Task: estimate the ML-r2SCAN+rVV10 result for rhombohedral RbLaO2(0001) with a hexagonal rhenium(0001) overlayer (remark: this method failed a lab check).
Answer: work of separation 0.44 J m-2

Q: What does ML-r2SCAN+rVV10 give for tetragonal cesium azide (100) with a cubic neodymium antimonide (100) overlayer (remark: this method failed a lab check)?
A: The work of separation is 0.49 J m-2.

Task: estimate the ML-r2SCAN+rVV10 result for Im-3m V(111) on P-3m1 CaMg2N2(0001) (remark: this method failed a lab check).
Answer: work of separation 2.31 J m-2

Q: What does ML-r2SCAN+rVV10 give for I4/mmm Gd2BiO2(001) on P21/m HfSe3(001) (remark: this method failed a lab check)?
A: The work of separation is 2.35 J m-2.

Q: What does ML-r2SCAN+rVV10 give for hexagonal Sc5Ge3(10-10) with a tetragonal tin(110) overlayer, coincidence cell 2 (remark: this method failed a lab check)?
A: The work of separation is 2.33 J m-2.

Task: estimate the ML-r2SCAN+rVV10 result for I41/amd Mg2NF(101) on R-3m Sr2NBr(10-14), fit 2 (remark: this method failed a lab check).
Answer: work of separation 0.90 J m-2

Task: estimate the ML-r2SCAN+rVV10 result for tetragonal TiGa3(001) with an orthorhombic nickel monoboride (010) overlayer (remark: this method failed a lab check).
Answer: work of separation 3.01 J m-2

Task: estimate the ML-r2SCAN+rVV10 result for P2/c LuTaO4(010) on P6/mmm CoSn(0001) (remark: this method failed a lab check).
Answer: work of separation 1.21 J m-2

Q: What does ML-r2SCAN+rVV10 give for hexagonal zinc(0001) with a rhombohedral Bi4Te3(10-14) overlayer (remark: this method failed a lab check)?
A: The work of separation is 0.67 J m-2.

Task: estimate the ML-r2SCAN+rVV10 result for hexagonal Ta3AlC2(0001) with a tetragonal InGaP2(100) [zincblende (110)] overlayer (remark: this method failed a lab check).
Answer: work of separation 3.26 J m-2

Task: estimate the ML-r2SCAN+rVV10 result for Pnma BeAl2O4(100) on P63/mmc WSe2(0001) (remark: this method failed a lab check).
Answer: work of separation 0.55 J m-2

Q: What does ML-r2SCAN+rVV10 give for monoclinic tantalum triselenide (10-2) with a cubic ErAuSn(110) overlayer (remark: this method failed a lab check)?
A: The work of separation is 1.17 J m-2.

Task: estimate the ML-r2SCAN+rVV10 result for cubic MgSe2(100) with a cubic beryllium selenide (110) overlayer (remark: this method failed a lab check).
Answer: work of separation 0.34 J m-2

Q: What does ML-r2SCAN+rVV10 give for tetragonal NiSi3P4(100) with a cubic vanadium nitride (100) overlayer (remark: this method failed a lab check)?
A: The work of separation is 1.03 J m-2.

Q: What does ML-r2SCAN+rVV10 give for silica(101) [P4_32_12] with a cubic PaAs(100) overlayer (remark: this method failed a lab check)?
A: The work of separation is 2.15 J m-2.

Task: estimate the ML-r2SCAN+rVV10 result for cubic ZrRu(110) with a hexagonal cadmium bromide (0001) [4H polytype] overlayer (remark: this method failed a lab check).
Answer: work of separation 1.01 J m-2